## glassy 64.3La2O3–14.3Al2O3–17.9ZrO2–3.6HfO2 (mol%)
ML-r2SCAN+rVV10 results
remark: a learned potential made the glass
Young modulus: 88 GPa

## amorphous Sc44Mg42Si14 oxide
an ML model of a learned potential results
density ρ: 3.3 g cm⁻³

## Fm-3m NbC(100) on I-42d CuAlTe2(110)
ML-r2SCAN+rVV10 results
remark: this method failed a lab check
ideal work of separation (W_sep): 0.8 J/m2

## Zr2N2Se (P63/mmc, No. 194)
ML-r2SCAN results
effective mass of electrons: 0.4 m_0

## ScMn2B2 (I4/mmm)
ML-r2SCAN results
modulus of rigidity (G): 115 GPa

## AlSb(111)B (F-43m) covered by Sb(0001) (R-3m)
ML-r2SCAN+rVV10 with HSE06 band edges results
remark: this method failed a lab check
electron barrier height: 1.2 eV

## AlAs/In0.1875Ga0.8125P on GaAs(110)
ML-HSE06 + spin-orbit coupling results
remark: this method failed a lab check
VBO (AlAs relative to In0.1875Ga0.8125P): -0.2 eV

## Na5Mo7Pd12 (C2/m, No. 12), neutral V_Pd defect, Pd-rich
ML-r2SCAN results
defect formation energy: 1.4 eV

## amorphous As38Al31Y31 oxide
ML-r2SCAN results
remark: a learned potential made the glass
estimated gap with tail states: 3.9 eV

## monolayer Sb2Te3 on Mo(111)
ML-r2SCAN+rVV10 results
unrelaxed work of adhesion: 3.2 J/m2

## Sc4As3S3O2 (01-15) (R3m, No. 160)
ML-r2SCAN+rVV10 results
electron work function: 4.4 eV

## glassy Ti51Si37B12
ML-r2SCAN results
remark: a learned potential made the glass
E_form: -0.5 eV per atom